K$_2$WMo$_2$O$_{10}$ (space group P2$_1$2$_1$2$_1$, orthorhombic)
functional: ML-r²SCAN+U
remark: without LO-TO splitting
ω$_{max}$(Γ): 1001 cm-1

BaErAgSe$_3$ (space group Cmcm, orthorhombic)
functional: ML-r²SCAN+rVV10
remark: 4f levels left out
estimated VBM–CBM gap: 1.63 eV

Sr$_5$Bi$_4$IO$_{18}$ (space group Pmmm, orthorhombic), (100) surface
functional: ML-r²SCAN+rVV10
γ$_{surf}$: 0.87 J m⁻²

Dy$_4$Si$_2$S$_7$Te$_2$Se (space group I4$_1$/amd, tetragonal), (001) surface
functional: ML-r2SCAN
remark: 4f levels left out
VBM depth below vacuum: 5.99 eV

KLuS$_2$ (10$\bar{1}$4)/CuInSe$_2$ (101) interface
functional: ML-r²SCAN+rVV10 with HSE06 band edges
valence band lineup (KLuS$_2$ measured from CuInSe$_2$): -0.70 eV

Mg$_4$PdIn (space group I4/mcm, tetragonal), (112) surface
functional: ML-r2SCAN
γ$_{surf}$: 0.82 J m⁻²

Ca$_4$SiTeSe$_2$ (space group P2/m, monoclinic)
functional: ML-r²SCAN+rVV10
estimated VBM–CBM gap: 0.13 eV

CoSnSbO6 (space group P42nm)
functional: ML-r2SCAN
electronic contribution to the dielectric constant: 5.48

La$_3$Ga$_2$Cu (space group P$\bar{3}$m1, trigonal)
functional: ML-r2SCAN
plasma energy ħω_p: 3.09 eV

64.9SnO$_2$-32ZnO-3.1Ga$_2$O$_3$ glass (mol%)
functional: ML-r²SCAN+rVV10
remark: a learned potential made the glass
elastic modulus (E): 121 GPa

film of Zr (10$\bar{1}$1) on Li$_2$O (111)
functional: ML-r²SCAN+rVV10
remark: this method failed a lab check
ideal work of separation (W$_{sep}$): 0.86 J m⁻²

Sr0.5Pb0.5SnO3/Ba0.5Sr0.5Hf0.75Ti0.25O3 on KTa0.5Sb0.5O3(001)
functional: an ML model of a dielectric-dependent hybrid + spin-orbit coupling
remark: this method failed a lab check
conduction band lineup (Ba$_{0.5}$Sr$_{0.5}$Hf$_{0.75}$Ti$_{0.25}$O$_3$ measured from Sr$_{0.5}$Pb$_{0.5}$SnO$_3$): 0.50 eV